About these data: all values are estimated by a machine-learned model of the named method and are neither calculated nor measured. Some random noise has been added.

The segregation energy per dopant atom for an interstitial Zr atom at the plane of contact between NbNi3 and Si(001) (remark: an idealized interface), according to estimated r2SCAN, is -2.50 eV.
For Sc at an interstitial site at the interface of Ti (hcp) on Si(110) (remark: an idealized interface), the solute segregation energy (energy with the dopant at its preferred interface site less that with it in the semiconductor) expected from estimated r2SCAN is about -3.1 eV.
Within estimated r2SCAN, the interfacial segregation energy (energy at the preferred interface site, taking the semiconductor interior as zero) for an extra Mo atom between lattice sites at the interface of Hf on SiGe(001) (remark: an idealized interface) comes to -3.9 eV.
As for Zn on a host lattice site at the interface of V3Si (A15) on SiGe(001) (remark: an idealized interface), the segregation energy (best interface site versus semiconductor bulk, negative values favour pile-up) with estimated r2SCAN comes out at about -1.5 eV.
With exchange and correlation described by estimated r2SCAN, the segregation energy per dopant atom for the Co_i defect at the interface between Gd3Si5 and SiGe(001) (remark: an idealized interface) is -3.1 eV.
Here the dopant segregation energy (positive if the dopant prefers the semiconductor interior to every interface site) for Ta2Ni (relaxed from COD 1524530) on Si(001) with the Bi-on-Si substitution at the interface (remark: an idealized interface) is given by estimated r2SCAN as about -0.7 eV.
Estimated segregation energy per dopant atom for substitutional Ga on the Si site at the interface of Si(001) with an overlayer of TaPt2 (remark: an idealized interface) (estimated r2SCAN): about -0.9 eV.
Here the solute segregation energy (energy with the dopant at its preferred interface site less that with it in the semiconductor) for the Mo interstitial sitting between the Hf5Si3 (Mn5Si3 type) film and the Ge(111) surface (remark: an idealized interface) is given by estimated r2SCAN as -3.1 eV.
In estimated r2SCAN, the bulk-to-interface transfer energy (dopant energy at the best interface site minus that in the semiconductor) associated with an interstitial O atom placed at the Yb3Si5-on-SiGe(001) interface (remark: an idealized interface) is about -1.6 eV.
Note that the estimated r2SCAN energy of segregation (dopant at the optimal interface site minus dopant in the semiconductor) for an extra Pt atom between lattice sites at the buried interface of amorphous TiZrO4-covered Ge(001) (remark: an idealized interface; a learned potential made the glass) is -1.6 eV.
